| Compound | Theory | Remark | Electron barrier [eV] |
|---|---|---|---|
| HfMo2 in contact with Ge (111) | ML-r2SCAN with HSE06 band edges | this method failed a lab check | 0.5 |
| Hf5Sn3 in contact with Si (110), with Li segregated at the interface | ML-r2SCAN with HSE06 band edges | this method failed a lab check | 0.3 |